Neural-network predictions for materials that may not exist.

ML-r2SCAN run on amorphous SiO2/HfO2 with an oxide layer of 50% Ca and 50% Zr (remark: a learned potential made the glass; this method failed a lab check; the HfO2 is largely crystalline) finished: threshold voltage shift = -0.494 V
ML-r2SCAN run on NaMnVO₄ (Pnma, No. 62) finished: effective mass of electrons = 7.2 m0
ML-r2SCAN run on Dy₂MgTe₂Se₂ (P2, No. 3) finished: bulk modulus = 52 GPa
ML-r2SCAN+rVV10 run on Pb2SiS4 (Pnma), (121) surface finished: ionisation energy = 5.71 eV